These calculated values have been blurred a little, so none is exact.

In the case of Mg substituting for Ti neighboring Al substituting for Ti in rutile (titania) (remark: sensitive to the host's soft mode), the metastable transition level below conduction band (-1/-2) from approximate HSE06 is 2.3 eV.
Applied to C in place of Ge or Si at the interface of Si0.5Ge0.5 on Si(110) (1.19×10¹⁴ per cm²) (remark: the alloy is an ordered stand-in), approximate r²SCAN gives the energy relative to the main interface site (in place of Si, in the fifth atomic layer of Si) as about 0.1 eV.
For Cl migration by the vacancy mechanism in MgO (Fm-3m, rock-salt, on O's site, paired with a vacancy of O, charge +3), the approximate HSE06 migration barrier (in all three dimensions) is about 2.2 eV.
Property: binding energy (positive if they attract) (between neutral defects); system: P substituting for C neighboring Ge substituting for Si in 4H-silicon carbide (P6<sub>3</sub>mc, No. 186); approximate HSE06 value: about -0.23 eV.
In approximate r²SCAN, the transition level above valence band (0/-1) associated with Si on Ge's site next to Y on Ge's site in alpha-quartz GeO2 (P3121) (remark: Si_Ge–Y_Ge can rearrange into a lower defect) is 1.17 eV.
In the approximate r²SCAN description of vacancy-mediated Ti diffusion on the W sublattice in bcc tungsten (Im-3m, No. 229), the migration barrier (in all three dimensions) is about 1.59 eV.
